Surrogate-model predictions

beta-Ga2O3 [C2/m], Mo on Ga's site next to Mo on Ga's site | ML-HSE (remark: shallow levels aren't counted) | charge-state transition level (+1/0) referenced to the VBM 3.07 eV
sapphire (aluminium oxide), Ga-on-Al substitution paired with a Ta-on-Al substitution | ML-HSE (remark: shallow levels aren't counted) | charge-state transition level (-2/-3) referenced to the VBM 7.92 eV